crystal  space group  system  method  remark  result
a-Ti₃₆Zr₂₁Y₂₀P₂₃ (at.%)  -  -  ML-r2SCAN meta-GGA  a learned potential made the glass; the modulus is about 15% above a fully relaxed glass's  elastic modulus 98 GPa
K₂PdH₄  I4̄  temperature: 300  ML-r2SCAN meta-GGA  -  direction-averaged phonon thermal conductivity of the isotopically pure crystal at 300 K from the Boltzmann transport equation with r2SCAN 1.91 W m-1 K-1
junction between Pb₀.₅Sr₀.₅ZrO₃ and AgTaO₃ on AgNbO₃(001)  -  -  an ML model of a dielectric-dependent hybrid + spin-orbit coupling  this method failed a lab check  conduction-band offset (AgTaO₃ minus Sr₀.₅Pb₀.₅ZrO₃) -1.27 eV
Na2SrPuSe4  P2/m  -  ML-HSE06 hybrid DFT  -  predicted VBM–CBM gap 1.27 eV
P-4m2 AlInP2(100) [zincblende (110)] on Cmc21 Si2N2O(110)  -  -  ML-r²SCAN+rVV10 with HSE06 band edges  -  valence-band offset (AlInP₂ minus Si₂N₂O) 1.72 eV
Cu3Re on amorphous HfSiO4  -  -  ML-r2SCAN meta-GGA  a learned potential made the glass; this method failed a lab check  effective work function (EWF) 4.20 eV
KLu₂CuS₄  Cmcm  Pd_Cu  ML-r²SCAN with HSE06 band edges  further charges may be stable  (−1/0) charge transition level above the VBM 1.33 eV
junction between GaP₀.₃₇₅As₀.₆₂₅ and ZnSe₀.₈₇₅S₀.₁₂₅ on Ge(110)  -  -  ML-HSE06 + spin-orbit coupling  this method failed a lab check  valence-band offset (GaAs₀.₆₂₅P₀.₃₇₅ minus ZnS₀.₁₂₅Se₀.₈₇₅) 0.88 eV
SrZr₁₅O₃₁  P1  -  ML-r2SCAN meta-GGA  -  low-frequency dielectric constant 21.5
Rb₂NaUCl₆  P2₁/c  -  ML-r²SCAN+U+rVV10  -  conduction-band effective mass 4.3 m_0
Mg₃Pd₄Si (213)  I4/mmm  -  ML-r2SCAN meta-GGA  -  E_vac − EF 3.98 eV
Cu₃Au(111) on top of MoO₃(100)  -  -  ML-r²SCAN+rVV10 with HSE06 band edges  -  ΦBn 0.38 eV